Estimates for ideal, clean interfaces

* Pb(001) coating on Si<sub>3</sub>N<sub>4</sub>(10−10) (α-silicon nitride structure): surrogate r²SCAN+rVV10 (remark: this method failed its lab check) W<sub>sep</sub> 1.26 J/m²
* P6/mmm MgB<sub>2</sub>(10-10) covered by Fm-3m ZrN(100): surrogate r²SCAN+rVV10 W<sub>sep</sub> 2.97 J/m²
* I4/mcm Co2B(211) on Im-3m Li(100): surrogate r²SCAN+rVV10 W<sub>sep</sub> 2.57 J/m²
* Fm-3m Cu(100) on I4/m Ti5Te4(100): surrogate r²SCAN+rVV10 W<sub>sep</sub> 1.01 J/m²
* P-6m2 WC(11-20) on Pcca BiGaO3(100): surrogate r²SCAN+rVV10 (remark: this method failed a lab check: work of separation) W<sub>sep</sub> 2.74 J/m²
* Fm-3m SrS(100) covered by P4<sub>3</sub>2<sub>1</sub>2 Y<sub>2</sub>Ge<sub>2</sub>O<sub>7</sub>(001): surrogate r²SCAN+rVV10 W<sub>sep</sub> 0.66 J/m²
* CoAl(110) on Y2SiO5(−111) (X2 oxyorthosilicate structure): surrogate r²SCAN+rVV10 (remark: this method failed a lab check: a work of adhesion's change between two substrates) W<sub>sep</sub> 1.12 J/m²
* Fm-3m ThN(100) covered by Cmcm ZrSi(010): surrogate r²SCAN+rVV10 W<sub>sep</sub> 2.11 J/m²
* Pb(111) on GaPO4(01−12) (berlinite structure): surrogate r²SCAN+rVV10 (remark: this method failed a lab check: a work of adhesion's change between two substrates) W<sub>sep</sub> 0.31 J/m²
* Pm-3m YZn(110) on P3121 AlPO4(10-10): surrogate r²SCAN+rVV10 (remark: this method failed a lab check: work of separation) W<sub>sep</sub> 1.7 J/m²
* R-3m Bi4Se3(0001) on Pnma GeSe(001): surrogate r²SCAN+rVV10 (remark: this method failed a lab check: work of separation) W<sub>sep</sub> 0.32 J/m²
* P6/mmm NbAu<sub>2</sub>(11-20) covered by Fm-3m TiC(100): surrogate r²SCAN+rVV10 W<sub>sep</sub> 2.69 J/m²